Estimated by a model fitted to DFT

NiSi(001) [Pnma]/LaH2(111) [Fm-3m] interface / ML-r2SCAN+rVV10 / work of separation per unit area 2.14 J/m^2
Pm-3n Mo3Ge(110) on R-3c Al2O3(01-12) / ML-r2SCAN+rVV10 (remark: this method failed a lab check: work of separation) / work of separation per unit area 1.99 J/m^2
P4/mbm V3B2(100) on Pm-3m BaSnO3(100) / ML-r2SCAN+rVV10 (remark: this method failed a lab check: work of separation) / work of separation per unit area 3.45 J/m^2
Nb3S4(10-10) [P63/m]/Na3OCl(100) [Pm-3m] interface / ML-r2SCAN+rVV10 (remark: this method failed a lab check: work of separation) / work of separation per unit area 1.74 J/m^2
HoTl(111) [Pm-3m]/MgPd(110) [Pm-3m] interface / ML-r2SCAN+rVV10 / work of separation per unit area 2.02 J/m^2
YCo5(0001) [P6/mmm]/Ge2As2Te5(0001) [P-3m1] interface / ML-r2SCAN+rVV10 (remark: this method failed a lab check: work of separation) / work of separation per unit area 1.76 J/m^2
P2/c ScTaO4(110) on C2/m BaBiO3(10-1) / ML-r2SCAN+rVV10 / work of separation per unit area 1.24 J/m^2
Fm-3m ScAs(100) on R-3m KErS2(10-11) / ML-r2SCAN+rVV10 (remark: this method failed a lab check: work of separation) / work of separation per unit area 0.48 J/m^2
AuSn(0001) [P63/mmc]/TaO2(100) [P42/mnm] interface / ML-r2SCAN+rVV10 / work of separation per unit area 0.95 J/m^2
Nb4O5(100) [P42/nmc]/TiSi(210) [Pnma] interface / ML-r2SCAN+rVV10 / work of separation per unit area 2.96 J/m^2
Hf5Si3(10-10) [P63/mcm]/Bi2TeO5(100) [Aem2] interface / ML-r2SCAN+rVV10 (remark: this method failed a lab check: work of separation) / work of separation per unit area 3.45 J/m^2
film of Pt3Sn(111) on RuB2(210) (ruthenium diboride structure) / ML-r2SCAN+rVV10 (remark: this method has passed no lab check, and failed one on pairs that react) / interface separation energy 3.25 J/m^2
Pm-3m LaMg(110) on Fd-3m MgAl2O4(100) / ML-r2SCAN+rVV10 (remark: this method failed a lab check: work of separation) / work of separation per unit area 2.24 J/m^2
Pm-3m NdZn(100) on Fm-3m Al(110) / ML-r2SCAN+rVV10 / work of separation per unit area 2.54 J/m^2
Pm-3m TmTl(111) on Pbcn Mo2C(010) / ML-r2SCAN+rVV10 / work of separation per unit area 3.3 J/m^2
W(110) [Im-3m]/MgPd(111) [Pm-3m] interface / ML-r2SCAN+rVV10 / work of separation per unit area 3.52 J/m^2
IrO2(110) [P42/mnm]/PbSe(100) [Fm-3m] interface / ML-r2SCAN+rVV10 (remark: this method failed a lab check: work of separation) / work of separation per unit area 1.45 J/m^2
R-3m KYS2(10-14) on I4/mmm Cs2HgO2(110) / ML-r2SCAN+rVV10 / work of separation per unit area 0.65 J/m^2
TiB(001) [Pnma]/Co(111) [Fm-3m] interface / ML-r2SCAN+rVV10 / work of separation per unit area 4.58 J/m^2
P6/mmm BaAg5(11-21) on P63/m Nb3S4(10-10) / ML-r2SCAN+rVV10 / work of separation per unit area 1.39 J/m^2
Y2O3(110) [Ia-3]/GdAlO3(100) [Pnma] interface / ML-r2SCAN+rVV10 / work of separation per unit area 2.06 J/m^2
RuIn3(001) [P42/mnm]/MgS(100) [Fm-3m] interface / ML-r2SCAN+rVV10 / work of separation per unit area 0.46 J/m^2
I4/mmm NbGa3(112) on I-42m NiSi3P4(102) / ML-r2SCAN+rVV10 (remark: this method failed a lab check: work of separation) / work of separation per unit area 1.6 J/m^2
TiGa3(001) [I4/mmm]/YSi2(101) [I41/amd] interface / ML-r2SCAN+rVV10 / work of separation per unit area 2.28 J/m^2